Estimates, from a fitted model

# ML-estimated fundamental gap [eV]; ML-estimated room-temperature thermal conductivity [W/mK]; ML-estimated Young's modulus E [gigapascals]; ML-estimated highest phonon frequency [cm⁻¹]; ML-estimated incompressibility [GPa]
ZnCs₂Si₃S₈ | 4.23, 0.94, 29.3, 639, 20.9
YbGdS₃ | 1.76, 1.48, 91, 321, 79
La20Mo12I4O63 | 2.78, 1.94, 101, 895, 88
CsSb1.7As0.3S4 | 1.98, 0.62, 27.2, 400, 18.8
BiMgSe₂Br | 1.34, 0.81, 46.4, 268, 35.0
ZnH₂ | 4.64, 5.01, 39.4, 1785, 23.2
KGaSn₂Te₆ | 1.05, 0.56, 25.9, 235, 18.5
GaRbAs₂O₇ | 4.67, 2.48, 91, 1017, 62
Nb₁.₄₄Ta₁.₅₆Br₈ | 0.72, 0.89, 28.3, 312, 17.7
Na₀.₉₅K₀.₀₅ZnP | 1.74, 2.98, 68, 320, 42.1
MgSe₀.₀₄Te₀.₉₆MoO₆ | 3.65, 1.82, 84, 972, 61
Cs0.52K0.48SmGeSe4 | 2.21, 0.75, 32.8, 298, 22.3
CuK₃TeSe₉ (Cmce, orthorhombic) | 1.50, 0.57, 25.2, 265, 19.8
Bi₂Mg₃S₇ | 1.59, 1.09, 61, 380, 44.6
Ca₂Zn₀.₄Cd₀.₆Sb₂ | 0.81, 1.06, 60, 217, 43.0
Sr₃SnCr₂Se₈ | 0.83, 0.61, 54, 278, 45.2
As₄Hg₇.₅Br₃.₆Cl₂.₄ | 1.82, 0.480, 30.7, 278, 27.9
Zn0.3Be0.7Te | 2.77, 13.6, 84, 480, 59
CaZrO₀.₅₆Se₂.₄₄ | 1.55, 1.50, 83, 425, 67
Sn₀.₂₉Ge₀.₇₁Se | 1.00, 0.81, 40.6, 217, 35.2
Ba4.5O8Sr0.5 | 3.67, 1.17, 77, 758, 73
Sn₀.₉₅Ge₀.₀₅O₂ | 3.83, 49.3, 262, 800, 213
BaAsS3 | 2.76, 1.00, 37.4, 428, 26.9
Pb₀.₇₅Sn₀.₂₅S | 0.89, 0.65, 61, 184, 42.7
AgIn₂LiS₄ | 2.44, 1.95, 44.3, 385, 46.7
Fe₄RbK₃Br₁₂ | 2.79, 0.73, 18.7, 245, 16.0
Tl₃AsBr₆ | 2.34, 0.294, 19.1, 196, 16.6
Gd₂Cl₅ | 2.63, 1.30, 41.4, 263, 35.7
Ag₀.₄Hg₀.₆F₂ | 2.71, 1.33, 47.1, 466, 62
KH₃GeS₄ | 3.60, 1.15, 18.4, 1837, 13.1
CsSbCl₂O₈ | 5.49, 1.13, 21.9, 1060, 15.6
Rb2NaVCl6 (Fm-3m) | 2.60, 1.01, 28.4, 322, 22.2